At the ML-r2SCAN+U level, Co2Mn3O8 (space group P63mc, hexagonal) (remark: without LO-TO splitting) shows a highest-frequency Γ mode without LO–TO splitting of 701 cm^-1.

According to ML-r2SCAN, KBa2Cu9Sb3O15 (space group P-1) (remark: without LO-TO splitting) has a highest-frequency Γ mode without LO–TO splitting of 725 cm^-1.

At the ML-r2SCAN level, Lu2ZnO4 (space group I4/mmm, tetragonal) (remark: without LO-TO splitting) shows a highest-frequency Γ mode without LO–TO splitting of 643 cm^-1.

At the ML-r2SCAN level, AlPSeO3 (space group P1) (remark: without LO-TO splitting) shows a highest-frequency Γ mode without LO–TO splitting of 1082 cm^-1.

According to ML-HSE06, Al2MoO6 (space group P42/mnm) (remark: without LO-TO splitting) has a highest-frequency Γ mode without LO–TO splitting of 903 cm^-1.

At the ML-r2SCAN+U level, AlTa4V3O16 (space group Pmm2, orthorhombic) (remark: without LO-TO splitting) shows a highest-frequency Γ mode without LO–TO splitting of 867 cm^-1.

At the ML-r2SCAN+U level, MnW3(PO4)6 (space group R3, rhombohedral) (remark: without LO-TO splitting) shows a highest-frequency Γ mode without LO–TO splitting of 1289 cm^-1.

According to ML-r2SCAN, Ca3Al2O6 (space group R-3c, rhombohedral) (remark: without LO-TO splitting) has a highest-frequency Γ mode without LO–TO splitting of 868 cm^-1.

At the ML-r2SCAN+rVV10 level, BiTe (space group P-3m1) (remark: without LO-TO splitting) shows a highest-frequency Γ mode without LO–TO splitting of 143 cm^-1.

According to ML-r2SCAN+U, Ca2Lu2NiTe2O12 (space group R-3) (remark: without LO-TO splitting) has a highest-frequency Γ mode without LO–TO splitting of 733 cm^-1.

At the ML-HSEsol level, MgAl4Te7 (space group P1, triclinic) (remark: without LO-TO splitting) shows a highest-frequency Γ mode without LO–TO splitting of 362 cm^-1.

At the ML-HSEsol level, Ru2GaAlGeSi (space group P4mm, tetragonal) (remark: without LO-TO splitting) shows a highest-frequency Γ mode without LO–TO splitting of 427 cm^-1.

According to ML-r2SCAN, LiAu(SeO4)2 (space group Pmn21, orthorhombic) (remark: without LO-TO splitting) has a highest-frequency Γ mode without LO–TO splitting of 966 cm^-1.

At the ML-r2SCAN level, Cs4Rb7Sc7Pb16 (space group P4/nmm, tetragonal) (remark: without LO-TO splitting) shows a highest-frequency Γ mode without LO–TO splitting of 233 cm^-1.

At the ML-r2SCAN level, YRu2Ge2 (space group I4/mmm, tetragonal) (remark: without LO-TO splitting) shows a highest-frequency Γ mode without LO–TO splitting of 292 cm^-1.

At the ML-r2SCAN level, Sr16Ho8Al7InS40 (space group C2/c) (remark: without LO-TO splitting) shows a highest-frequency Γ mode without LO–TO splitting of 513 cm^-1.

According to ML-r2SCAN, Nd3Bi6BrO12F2 (space group P-6m2) (remark: without LO-TO splitting) has a highest-frequency Γ mode without LO–TO splitting of 597 cm^-1.

According to ML-r2SCAN, Ag4Mn3PdO6 (space group C2/m, monoclinic) (remark: without LO-TO splitting) has a highest-frequency Γ mode without LO–TO splitting of 586 cm^-1.

According to ML-r2SCAN, BaBe2P2 (space group I4/mmm, tetragonal) (remark: without LO-TO splitting) has a highest-frequency Γ mode without LO–TO splitting of 557 cm^-1.

According to ML-r2SCAN, C15H16N2O (space group Cc) (remark: without LO-TO splitting) has a highest-frequency Γ mode without LO–TO splitting of 3210 cm^-1.

At the ML-r2SCAN+U level, TaNi2Sn2RuO10 (space group P-1) (remark: without LO-TO splitting) shows a highest-frequency Γ mode without LO–TO splitting of 770 cm^-1.

According to ML-r2SCAN+rVV10, Sr2Be2P3 (space group Cm, monoclinic) (remark: without LO-TO splitting) has a highest-frequency Γ mode without LO–TO splitting of 617 cm^-1.

According to ML-r2SCANh, Na2HPO3 (space group P21/c, monoclinic) (remark: without LO-TO splitting) has a highest-frequency Γ mode without LO–TO splitting of 2432 cm^-1.

According to ML-r2SCAN, RbLiSeO4 (space group Cc, monoclinic) (remark: without LO-TO splitting) has a highest-frequency Γ mode without LO–TO splitting of 922 cm^-1.

At the ML-r2SCAN level, LaAgOSe (space group P4bm, tetragonal) (remark: without LO-TO splitting) shows a highest-frequency Γ mode without LO–TO splitting of 435 cm^-1.

At the ML-r2SCAN level, La4Y2Mo3O18 (space group P-3m1) (remark: without LO-TO splitting) shows a highest-frequency Γ mode without LO–TO splitting of 864 cm^-1.

According to ML-r2SCAN+rVV10, C18H12MnNO7 (space group P-1, triclinic) (remark: without LO-TO splitting) has a highest-frequency Γ mode without LO–TO splitting of 3352 cm^-1.

According to ML-r2SCAN, Ba2Sr3Au5 (space group P2/m, monoclinic) (remark: without LO-TO splitting) has a highest-frequency Γ mode without LO–TO splitting of 127 cm^-1.

At the ML-r2SCAN+rVV10 level, Ag2BiAlTe2Se2 (space group C2, monoclinic) (remark: without LO-TO splitting) shows a highest-frequency Γ mode without LO–TO splitting of 347 cm^-1.

According to ML-r2SCAN, InWO4 (space group P21/c, monoclinic) (remark: without LO-TO splitting) has a highest-frequency Γ mode without LO–TO splitting of 826 cm^-1.

According to ML-r2SCAN+rVV10, BaErCuSe3 (space group Cmcm, orthorhombic) (remark: without LO-TO splitting) has a highest-frequency Γ mode without LO–TO splitting of 195 cm^-1.

At the ML-r2SCAN level, Ag2AlBO4 (space group I-4, tetragonal) (remark: without LO-TO splitting) shows a highest-frequency Γ mode without LO–TO splitting of 923 cm^-1.